Approximate values: calculated results with some random noise added.

For the unrelaxed work of separation of Be3Co on amorphous HfO2 (remark: a learned potential made the glass), approximate DFT-r2SCAN yields 2.71 J m⁻².
[approximate DFT-r2SCAN] The E_mig along [0 1 0] for In_i migration in monoclinic Al2O3 (C2/m, #12, θ-phase, singly positive) is about 0.85 eV.
The unrelaxed work of separation obtained with approximate DFT-r2SCAN for Ti3Al on amorphous Al2O3 (remark: a learned potential made the glass) is about 3.13 J m⁻².
The approximate DFT-HSE06 functional places the E_b (neutral defects, isolated defects minus complex) for tin substituting for indium complexed with the oxygen vacancy (Sn_In–V_O) in monoclinic InGaZnO4 (P2/m, #10, ordered mixed crystal) at 0.63 eV.
The approximate DFT-r2SCAN functional places the solute energy relative to the main interface site (Ge site, second atomic layer on the Ge side) for In in place of Ge or Si at the interface of Ge on Si(111) (1.95×10¹⁴ per cm²) at about 0.02 eV.
For S on O's site next to interstitial K in alpha-quartz SiO2 (P3221) (remark: S_O–K_i(+2) is lower with its parts further apart; S_O–K_i(+1) is lower with its parts further apart), the double donor level (+/2+) below E_c at the approximate DFT-HSE06 level of theory is 7.5 eV.
Q: What is the approximate DFT-HSE06 E_b (Fermi energy at the valence band edge, isolated defects minus complex) for Sn on Ge's site next to interstitial Li in diamond-cubic Ge (Fd-3m)? A: about 0.06 eV.
